Wherever a method is named below, the value is a machine-learned estimate of what it would give, not a calculation or measurement. Some random noise has been added.

This section concerns a film of Ca(001) on β-gallia-structured Ga2O3(100) with magnesium impurities at 5.7e14 cm⁻² at the interface (remark: not checked against measurements), whose relaxed separation work (lower of the values for leaving the impurity on the film or on the substrate) in estimated r2SCAN is 1.43 J/m^2.
The segregation energy that estimated r2SCAN assigns to a single scandium interstitial at the boundary between Si(100) and a film of Cu (remark: an idealized interface) is -2.3 eV.
Modelling OsO2(110) coated with Ru(0001), with a sheet density of 3.3e14 oxygen atoms per cm² at the boundary (remark: this method has passed no lab check, and failed one on pairs that react) with estimated r2SCAN+rVV10, one finds that the relaxed work of adhesion is 2.21 J/m^2.
In estimated HSE06, the binding energy (positive if they attract) (between neutral defects) associated with the Li–O complex (Li_i–O_N) in c-BN is about 1.3 eV.
The short answer is that the estimated HSE06 vacancy-dopant cluster binding energy (amount by which the neutral cluster lies below all its isolated neutral parts) for the dopant-decorated vacancy Sn2Ga2V in silicon-I is 4.7 eV.
The table lists the estimated HSE06 pair binding energy (neutral defects, energy released on pairing) for interstitial Cu next to interstitial S in zinc-blende SiGe (F-43m, an ordered alloy) as about 1.0 eV.
For the relaxed work of separation for the Ta(110)/C54-structured TiSi2(010) stack with chlorine at a dose of 2.5e14 cm^-2 between the layers (remark: not checked against measurements), the estimated r2SCAN value is 2.4 J/m^2.
